# Values estimated by a neural network for possibly hypothetical materials (not simulated directly)

When a H7C9O(100) slab in #2 is calculated with ML-r2SCAN+rVV10, the ionization energy is 5.03 eV. When rock-salt PaAs(100) on a trigonal CaMg2As2(0001) substrate is calculated with ML-r2SCAN+rVV10 (remark: this method failed a lab check), the W_sep is 1.13 J/m2. When 1L MoSe2/Rh(111) is calculated with ML-r2SCAN+rVV10 with HSE06 band edges (remark: this method failed a lab check), the Φ_Bn is 0.92 eV. We ran ML-r2SCAN+rVV10 on Mo(110)/WO3(010) (remark: this method failed a lab check) and found that its W_sep is 1.85 J/m2. We ran ML-RPBE on the (100) surface of Ni3N2Ge in P21/c and found that its RPBE adsorption energy of C is 3.18 eV. We ran ML-r²SCAN on a-In14As11Se75 (at.%) (remark: a learned potential made the glass) and found that its static relative permittivity ε_r is 14.0. When CaIr3Sc2Sn4 in #59 is calculated with ML-r²SCAN, the plasma energy is 3.36 eV. When a-(ZnO)0.726(Ga2O3)0.108(In2O3)0.089(Al2O3)0.076 is calculated with ML-r2SCAN+rVV10 (remark: a learned potential made the glass), the mass density is 5.39 g/cm³. We ran ML-r²SCAN on AgGaMg2Se4 in #6 (at 300 K) and found that its phonon thermal conductivity of the isotopically pure crystal is 1.39 W/m·K. We ran ML-r²SCAN on AlN(0001) covered by NbGe2 and found that its interfacial energy γ is 2.40 J/m2. We ran ML-r2SCAN+rVV10 on Ce(001)/B-terminated AlB2(0001) (remark: this method failed a lab check) and found that its W_sep is 4.28 J/m2. We ran ML-r2SCAN+rVV10 on Cl3F2HK6 in #12 and found that its effective mass (holes) is 14.2 m_e. When Sc6Fe10Se3O21 in P1 is calculated with ML-HSE06, the clamped-ion dielectric permittivity ε(∞) is 5.19. We ran ML-r2SCAN+rVV10 on amorphous Zn59Al24Mg17 oxide (remark: a learned potential made the glass) and found that its mass density is 4.41 g/cm³. We ran ML-r²SCAN on LaO9Ta3 in #176 (at 300 K) and found that its phonon thermal conductivity of the isotopically pure crystal is 2.35 W/m·K. We ran ML-HSE06 on Mo on V's site in Zn2V2O7 in C2/c (remark: further charges may be stable) and found that its E(1-/0) - E_VBM is 3.86 eV. When HfMg4Ti3In6Ni4Au6 in Pmmm is calculated with ML-r²SCAN, the modulus of rigidity is 43.2 GPa. We ran ML-r2SCAN+rVV10 on Ba3Ca3F4S2Se2 in #99 and found that its estimated energy gap is 2.87 eV. We ran ML-r2SCAN+rVV10 on monoclinic NbTe2(20-1) on a CdSb-type ZnAs(100) substrate (remark: this method failed a lab check) and found that its W_sep is 0.33 J/m2. We ran ML-r²SCAN on an As7Ba2I(100) slab in #198 and found that its ionization energy is 4.63 eV. We ran ML-r2SCAN+U on Ca2LaCoO5 in P21/m and found that its E_f is -2.83 eV per atom. When Ca4Ga2VZn in #166 is calculated with ML-r²SCAN, the modulus of rigidity is 27.1 GPa. We ran ML-r²SCAN on amorphous Si77Ti14Co9 oxynitride with 10% N (remark: a learned potential made the glass) and found that its energy of formation (E_form) is -2.67 eV per atom. When a PbPtSe(0001) slab in #148 is calculated with ML-r²SCAN, the electron work function is 4.57 eV.